Calculated results with some random noise added

diamond cubic Si in Fd-3m, complex of the Ga_Si substitutional defect and the H interstitial at nearest-neighbour separation
functional: approximate HSE06
association energy for Ga_Si(-1) + H_i(+1) → Ga_Si–H_i(0): 0.82 eV

3C-SiC in F-43m, N on C's site next to P on Si's site
functional: approximate HSE06
binding energy (positive if they attract) (Fermi level at the conduction band's bottom): -0.51 eV

wurtzite GaN in P63mc, Cd occupying one Ga site adjacent to Li at an interstitial site
functional: approximate HSE06
binding energy at E_F = mid-gap: 0.61 eV

β-Ga2O3 in C2/m, complex of zinc at a gallium site and a V_O vacancy
functional: approximate HSE06
binding energy (Fermi level at the conduction band's bottom): 0.55 eV